Properties predicted by machine learning for real and hypothetical materials (not first-principles results).

Crystal, Space group, System, Theory, Remark, Result
SrCaAu2As2, No. 58, -, ML-DFT (r2SCAN), -, lowest plasmon frequency 13 eV
K3Co(CO3)(SO4), No. 4, -, ML-r²SCAN+U, -, average phonon frequency 429 1/cm
Cd3FeSe4, No. 215, -, ML-DFT (r2SCAN), -, n_max − n_min 0.00
LaPtGeO, No. 129, -, ML-DFT (r2SCAN), -, average volume per atom 19 A^3/atom
Cs2ZnF4, No. 64, -, ML-r²SCAN and HSE06, -, highest infrared-active longitudinal optical mode frequency 438 1/cm
Cs2CaBeCl6, Fm-3m, -, ML-r²SCAN+rVV10 and r²SCAN, -, hole–LO-phonon Fröhlich coupling αh 7
Na2Hf3Zr3Tl2O2F24, No. 166, -, ML-DFT (r2SCAN), -, electron polaron effective mass 14 mₑ
K3Al3Au2Se4O3, No. 15, -, ML-r²SCAN+rVV10 shifted to the HSE06 gap, -, long-wavelength refractive index 2.1
Sr8RuAl2, No. 12, -, ML-DFT (r2SCAN), -, Poisson ratio 0.28
Sr2Ni4ZnSb3, No. 115, -, ML-DFT (r2SCAN), -, "resistivity × MFP, worst axis 25 ×10⁻¹⁶ Ω m²"
Ba2Pd3AgSb4, No. 115, -, ML-DFT (r2SCAN), -, CIE L* 66
PrAsSi, No. 62, -, ML-DFT (r2SCAN), -, absorptive part of the interband relative permittivity at 0.5 eV 29
Zr9Sc3Ga4Ru3Pt, No. 119, -, ML-DFT (r2SCAN), -, hyperbolic bandwidth 0.00 eV
Bi2SiTe4, P-43n, -, ML-DFT (r2SCAN), -, E_coh per atom 2.7 eV/atom
amorphous Ca0.6Si0.4O1.089N0.207, -, -, ML-r²SCAN+rVV10, a learned potential made the glass, average bond distance 2.18 angstrom
M-neodymium tantalate, -, -, ML-r²SCAN shifted to the HSE06 gap, -, α_dir(589 nm) 0 per μm
Zr10In3Bi3, P-62m, -, ML-r²SCAN+rVV10, -, E_coh per atom 5.1 eV/atom
Sr2MgIn2, P4/mbm, -, ML-DFT (r2SCAN), -, real part of the dielectric function at 633 nm -8
La2SF4, No. 136, -, ML-r²SCAN + SOC, -, spin splitting of the valence band 0.0 meV
AgTi(SO4)2, C2/m, at 300 K, ML-r²SCAN+U, -, median mean free path (MFP) of heat-conducting phonons 1.4 nm
Ca2NiAu3Sn4, P-4m2, -, ML-DFT (r2SCAN), -, cohesive energy per atom with spin-orbit coupling (SOC) 3.6 eV/atom
HfPdZn11, C2/m, -, ML-DFT (r2SCAN), -, Fermi velocity vF (rms) 7.4 ×10⁵ m/s
NbAs2O7, No. 4, -, ML-r²SCAN+U, -, characteristic Debye temperature Θ 335 K
Ti2IrSi2, No. 71, -, ML-DFT (r2SCAN), -, formation energy with SOC -0.9 eV/atom